ML estimates for real and hypothetical materials.

[ML-r²SCAN] orthorhombic ReTh₃C₄ [Pmmm], (010)-oriented surface: surface energy = 1.28 J/m²